InGaP2(110) contacted by GdB6; ML-r2SCAN with HSE06 band edges (remark: this method failed a lab check; 4f levels left out); Schottky barrier Φ_n: 0.57 eV
ZnO(0001) contacted by YB12; ML-r2SCAN with HSE06 band edges (remark: this method failed a lab check); Schottky barrier Φ_n: -0.73 eV
Si(111) contacted by Zr2Ga, with Zn segregation; ML-r2SCAN with HSE06 band edges (remark: this method failed a lab check); Schottky barrier Φ_n: 0.38 eV
SiGe(001) contacted by CoZn13; ML-r2SCAN with HSE06 band edges (remark: this method failed a lab check); Schottky barrier Φ_n: 0.70 eV
Ge(111) contacted by ZrPt3; ML-r2SCAN with HSE06 band edges (remark: this method failed a lab check); Schottky barrier Φ_n: 0.64 eV
AlN(0001) contacted by Ti3Ga; ML-r2SCAN with HSE06 band edges (remark: this method failed a lab check); Schottky barrier Φ_n: 2.80 eV
GaN(10-10) contacted by Hf2Ga3; ML-r2SCAN with HSE06 band edges (remark: this method failed a lab check); Schottky barrier Φ_n: 0.68 eV
ZnO(10-10) contacted by Y5Sn3; ML-r2SCAN with HSE06 band edges (remark: this method failed a lab check); Schottky barrier Φ_n: -0.25 eV